- ZnCdO2 (space group Pmc2_1), neutral zinc monovacancy (V(Zn)), at the Zn-rich extreme: ML-r2SCAN defect formation energy 6.37 eV
- LaCuN2 (space group P4/mmm), neutral lanthanum monovacancy (V(La)), at the La-rich extreme: ML-r2SCAN defect formation energy 6.49 eV
- Zr2GeSi (space group P4/mmm), neutral zirconium monovacancy (V(Zr)), at the Zr-rich extreme: ML-r2SCAN defect formation energy 3.14 eV
- Cd4BeTe5 (space group I-4), neutral Te vacancy, Te-rich: ML-r²SCAN+rVV10 defect formation energy 2.61 eV
- MgCdY (space group P6_3/mmc), neutral yttrium monovacancy (V(Y)), at the Y-rich extreme: ML-r2SCAN defect formation energy 2.04 eV
- ZrAg4S4 (space group I-42m), neutral sulfur monovacancy (V(S)), at the S-rich extreme: ML-r2SCAN defect formation energy 2.51 eV
- Al2Ga2SiO8 (space group P1), neutral oxygen monovacancy (V(O)), at the O-rich extreme: ML-r2SCAN defect formation energy 4.76 eV
- VZrRa2O6 (space group Fm-3m), neutral oxygen monovacancy (v(O)), at the O-rich extreme: ML-r2SCAN defect formation energy 4.80 eV
- LiYAlPN4 (space group P1), neutral N vacancy, N-rich: ML-r2SCAN defect formation energy 4.02 eV
- AlMn2C (space group P6_3/mmc), neutral aluminum monovacancy (V(Al)), at the Al-rich extreme: ML-PBEsol defect formation energy 2.53 eV
- NbAu2NiSe4 (space group Pna2_1), neutral nickel monovacancy (V(Ni)), at the Ni-rich extreme: ML-r²SCAN+rVV10 defect formation energy 1.00 eV
- Au15Li5S3 (space group P-3), neutral lithium monovacancy (V(Li)), at the Li-rich extreme: ML-r2SCAN defect formation energy 2.32 eV
- GaCaGe (space group P3m1), neutral gallium monovacancy (V(Ga)), at the Ga-rich extreme: ML-r2SCAN defect formation energy 0.71 eV
- AuAl4 (space group P4/nbm), neutral aluminum monovacancy (V(Al)), at the Al-rich extreme: ML-r2SCAN defect formation energy 0.59 eV
- ThAgLaBaS5 (space group Fmmm), neutral sulfur monovacancy (V(S)), at the S-rich extreme: ML-r2SCAN defect formation energy 2.77 eV
- IrCaBa3S6 (space group R-3c), neutral barium monovacancy (V(Ba)), at the Ba-rich extreme: ML-r2SCAN defect formation energy 6.42 eV